ZnBr2 bilayer by ML-r²SCAN+rVV10 (remark: this method failed a lab check) → W_sep 0.189 J m-2
BaSrSnS4 (space group I4/mmm, tetragonal) by ML-r²SCAN, quasi-harmonic to first order → direction-averaged linear expansion coefficient αL(300 K) computed with the r2SCAN functional 18.1 ×10⁻⁶ K⁻¹